Estimates for ideal, clean interfaces

Calculations on cubic TaIr₃ (100) on top of hexagonal PtSn (101̄1) with surrogate r2SCAN+rVV10 yield a work of separation of 3.93 J/m².
With surrogate r2SCAN+rVV10, we obtain for face-centered cubic Rh (111) on top of cubic K₂PdCl₆ (100) (remark: this method failed a lab check: work of separation) a work of separation of 0.55 J/m².
With surrogate r2SCAN+rVV10, we obtain for fcc Cu (110) on top of L12 ScRh₃ (100) a work of separation of 3.66 J/m².
Calculations on P-6m2 WN(10-12) on Pm-3m Ti3AlN(110) with surrogate r2SCAN+rVV10 yield a work of separation of 5.31 J/m².
With surrogate r2SCAN+rVV10, we obtain for rhombohedral perovskite LaCuO₃ (011̄2) on top of orthorhombic Cr₃C₂ (001) a work of separation of 5.74 J/m².
Calculations on orthorhombic Rh₂O₃ (100) on top of cubic Rb₂S (110) with surrogate r2SCAN+rVV10 yield a work of separation of 0.89 J/m².
Calculations on the C-terminated ζ-Fe2N-structured W₂C (110)/Rh (001) interface with surrogate r2SCAN+rVV10 (remark: this method has passed no lab check, and failed one on pairs that react) yield a work of separation of 4.32 J/m².
Calculations on monoclinic NbSb₂ (101̄) on top of orthorhombic Te₂SO₇ (010) with surrogate r2SCAN+rVV10 (remark: this method failed a lab check: work of separation) yield a work of separation of 0.19 J/m².